Crystal, Space group, Case, Method, Remark, Result
interface between largely disordered LuTi and ZrO2, -, -, ML-r2SCAN, a learned potential made the glass; this method failed a lab check, effective work function 3.51 eV
monoclinic Ba(OH)Br, C2/m, -, ML-r2SCAN, without LO-TO splitting, highest zone-center phonon frequency 3733 cm⁻¹
C13H11BrO2, P21, -, ML-r2SCAN+rVV10, -, mean electron effective mass 6.7 electron masses
rhombohedral MgSr2IrO6, R3, -, ML-r2SCAN+U, -, predicted band gap 0.72 eV
Gd3Au5O12, C2/c, -, ML-r2SCAN and r2SCAN+rVV10, -, static dielectric constant 12.4
monoclinic NaSc3Te5, C2/m, temperature: 300, ML-r2SCAN, -, mean lattice thermal conductivity with one isotope of each element at 300 K by the Boltzmann equation in r2SCAN 1.39 W/(m K)
orthorhombic FeGa2S5(101) slab, Pnnm, -, ML-RPBE, -, adsorption energy of O by RPBE 1.52 eV
Ni2BeSi2, P-3m1, -, ML-r2SCAN, -, formation energy -0.43 eV per atom
tetragonal Zr4TaGe4, I4/m, "neutral V_Ge, Ge-rich", ML-r2SCAN, -, formation energy 3.01 eV
zircon ThGeO4, -, -, ML-HSE06, -, static dielectric constant 13.1
orthorhombic Mn5Ga2B2(110) slab, Cmce, -, ML-r2SCAN, -, surface energy 1.80 J/m²
bilayer WS2 (group 160), -, -, ML-r2SCAN+rVV10, this method failed a lab check, work of separation 0.344 J/m²
CaMo2O7, P21/c, at 300 K, ML-r2SCAN, -, isotopically pure lattice thermal conductivity 0.74 W/(m K)
U2CdTeO6, C2/c, -, ML-r2SCAN, -, predicted band gap 0.96 eV
Ca2Y2Ti4Mn4O21, P-1, -, ML-r2SCAN, -, static dielectric constant 57.9
rhombohedral K4F, R-3m, -, ML-r2SCAN, -, formation energy -1.04 eV per atom
tetragonal ordered Mg0.25Zn0.75Se, I-42m, "Sn_Se, in the growth that favours it most", ML-r2SCAN with HSE06 band edges, further charges may be stable, formation energy with Fermi level in mid gap 2.61 eV
Rb3ErO3, C2/m, (31-1) surface, ML-r2SCAN, -, surface energy 0.35 J/m²
"Al0.0625Ga0.9375As0.4375Sb0.5625/Al0.0625Ga0.9375As0.625Sb0.375 heterojunction, pseudomorphic on In0.8125Ga0.1875As(001)", -, -, ML-HSE06+SOC, this method failed a lab check, hole barrier from the first layer into the second 0.02 eV
tetragonal Ba3Y2O6, I4/mmm, "Ba vacancy diffusion, ion charge: 2, path: the easiest", ML-r2SCAN on a learned potential's paths, -, migration barrier 1.14 eV
cubic Rb2MgI4(110) slab, Ia-3d, -, ML-r2SCAN, -, ionization potential 6.07 eV
LaAl0.25Lu0.75O3/CaHf0.25Ti0.75O3 on NaNbO3(001), -, -, an ML model of a dielectric-dependent hybrid+SOC, this method failed a lab check, electron barrier from the first layer into the second -2.98 eV
interface between BePd and Al2O3, -, -, ML-r2SCAN, a learned potential made the glass; this method failed a lab check, effective work function 4.20 eV
PrNiSn2, Cmcm, (001) surface, ML-r2SCAN, -, work function 4.05 eV